Machine-learning estimates, not calculations

With ML-predicted r2SCAN+rVV10, we obtain for tetragonal PdHg (111) covered by rhombohedral PtCoO2 (11-20) a work of separation per unit area of 1.95 J/m^2. Calculations on cubic CdF2 (110) covered by tetragonal CoPt (101) with ML-predicted r2SCAN+rVV10 (remark: this method failed a lab check: work of separation) yield a work of separation per unit area of 1.08 J/m^2. With ML-predicted r2SCAN+rVV10, we obtain for cubic Ca (110) covered by cubic YSe (100) a work of separation per unit area of 0.72 J/m^2. Calculations on rhombohedral Sr2NI (10-14) covered by orthorhombic ZrGe2 (001) with ML-predicted r2SCAN+rVV10 (remark: this method failed a lab check: work of separation) yield a work of separation per unit area of 0.92 J/m^2.